Surrogate-model predictions

According to ML-r2SCAN+rVV10, P-3m1 PtTe2(0001) on Cmcm LaRh(010) has a W_sep of 1.3 J/m2. According to ML-r2SCAN+rVV10, cubic SrMg(111) on a bcc Na(100) substrate has a W_sep of 0.73 J/m2. According to ML-r2SCAN+rVV10, cubic TmAu(100) on a tetragonal CoPt(001) substrate has a W_sep of 4.02 J/m2. At the ML-r2SCAN+rVV10 level, Pm-3m LaMg(111) on R-3c Al6Ge5(10-11) (remark: this method failed a lab check: work of separation) shows a W_sep of 2.93 J/m2. At the ML-r2SCAN+rVV10 level, tetragonal YSi2(103) on a tetragonal FePt(101) substrate shows a W_sep of 2.99 J/m2. According to ML-r2SCAN+rVV10, Pd(001) on top of LaAlO3(10−10) (remark: this method failed a lab check: a work of adhesion's change between two substrates) has a W_sep of 1.24 J/m2. At the ML-r2SCAN+rVV10 level, cubic GaN(110) on an orthorhombic LaGaO3(100) substrate shows a W_sep of 2.45 J/m2. According to ML-r2SCAN+rVV10, monoclinic TaSb2(20-1) on a hexagonal MoC(10-10) substrate has a W_sep of 2 J/m2. According to ML-r2SCAN+rVV10, Sr(001) on Ta-ended TaN(0001) (ε-TaN structure) (remark: this method has passed no lab check, and failed one on pairs that react) has a W_sep of 2.64 J/m2. At the ML-r2SCAN+rVV10 level, Pbam PbZrO3(001) on I4/mmm Ba2PbO4(001) shows a W_sep of 2.68 J/m2. At the ML-r2SCAN+rVV10 level, β′-TaRu(111) on a B2 PrMg(110) substrate shows a W_sep of 3.34 J/m2. According to ML-r2SCAN+rVV10, hexagonal Mg(10-10) on a CsCl-type YbIn(110) substrate has a W_sep of 1.59 J/m2.